Estimates, from a fitted model

# ML-estimated mean atomic volume [Å³]; ML-estimated formation enthalpy [eV atom⁻¹]
CaGe2Cu2O7, 12.42 -1.86
BI2BrN6O2, 21.1 -0.09
LiSr2SO6, 12.20 -2.62
MgH5SeBrO5, 11.99 -1.25
PtNb2LiO6, 11.35 -2.34
ZrNd3Sb5 [P6_3/mcm, hexagonal], 26.8 -1.15
Te4P2SO2F12, 18.41 -1.96
CoGaPr2O6, 11.41 -2.80
ErSb5, 28.8 -0.39
Sr2TeAlO5, 13.92 -2.73
K3Co5F15, 13.70 -2.53
Ba21Si40, 27.4 -0.48
Bi2CaLi3, 23.1 -0.73
DySi2Pt, 17.60 -1.00
Ta4Cl12I, 24.6 -1.39
Na2CuH4Cr2O10, 11.18 -1.47